# Values estimated by a neural network for real and hypothetical materials (not calculations)

Within ML-HSE06, InCrO3 (R3c) is found to have an estimated band gap Eg of 3.48 eV.